# Learned estimates of DFT results for real and hypothetical materials

Nd6C5O6 (space group P-1) / ML-r2SCAN / mean linear thermal expansion at 300 K: 8 ppm/K
Li2TaNbO6 (space group R3), titanium on the tantalum site / an ML model of the study of a defect (r2SCAN, against HSE06's band edges) (remark: further charges may be stable) / defect's formation energy in mid-gap, under the growth that favours it: 0.4 eV
RuVBr6 (space group P31m) / ML-r2SCAN+U+rVV10 / hole mass: 4 m_e
Bi2Si2O7 (space group C2/m), (010) slab, from the bulk band edges / ML-HSE06 / ionization energy: 6.0 eV
amorphous Si73Al27 oxynitride with 33% N / ML-r2SCAN+rVV10 (remark: a learned potential made the glass) / density: 2.7 g/cm³
indium-germanium-tellurium glass (21 at.% In, 26 at.% Ge and 53 at.% Te) / ML-r2SCAN (remark: a learned potential made the glass) / static dielectric constant: 26
SbRuS (space group Pc), (010) slab / ML-r2SCAN / ionization energy: 4.9 eV
TiSn2 (space group Cmcm), (001) slab / ML-r2SCAN / work function: 4.3 eV
Pb2Mn2O5 (space group Pnna), oxygen vacancy hopping, ion charge: -2, path: the easiest / ML-HSE06 on a learned potential's paths / migration barrier: 0.6 eV
Ca2LaTaO6 (space group R3), antisite lanthanum on the calcium sublattice / ML-r2SCAN with HSE06 band edges (remark: further charges may be stable) / transition level above valence band (+1/0): 5.1 eV
CuAu(101) on Sr2TiO4(001) (K2NiF4 structure) / ML-r2SCAN+rVV10 with HSE06 band edges / electron barrier: 1.2 eV
K3ZrAs4 (space group Cmmm) / ML-r2SCAN / plasma frequency: 2.1 eV
ScAg (space group Pm-3m) / ML-r2SCAN / energy of formation: -0.3 eV/atom
AsSbO4 (space group I41md) / ML-r2SCAN+U / estimated band gap: 0.7 eV
Ag3Al/amorphous ZrO2 / ML-r2SCAN (remark: a learned potential made the glass) / unrelaxed work of separation: 1.2 J/m²
Mn6ScO8 (space group Fm-3m), Mn and Sc on each other's sites, charge: 0 / ML-r2SCAN / energy to exchange two nearby atoms: 0.8 eV
SrZnOTe (space group Cmc21) / ML-r2SCAN / hole mass: 0.6 m_e
W3Re on amorphous HfO2 / ML-r2SCAN (remark: a learned potential made the glass; this method failed a lab check) / effective work function: 3.9 eV
gallium-germanium-tellurium-sulfur glass (13 at.% Ga, 19 at.% Ge, 34 at.% Te and 34 at.% S) / ML-r2SCAN+rVV10 (remark: a learned potential made the glass) / density: 4.4 g/cm³
amorphous Ti84Nb16 oxide / ML-r2SCAN+rVV10 (remark: a learned potential made the glass) / density: 4.1 g/cm³
Si10.5Ta9.8Te8.2Sn3.2O68.3 glass / ML-r2SCAN+rVV10 (remark: a learned potential made the glass) / formation energy: -2.4 eV/atom
CaSc4Se5 (space group C2/m) / ML-r2SCAN+rVV10 / bulk modulus: 80 GPa
ScPbTaO6 (space group P-31c), (2-1-14) slab, from the bulk band edges / ML-HSE06 / ionization energy: 8.3 eV
Ni(NO3)2 (space group P3121) / ML-r2SCAN+U (remark: without LO-TO splitting) / top optical phonon: 1547 cm-1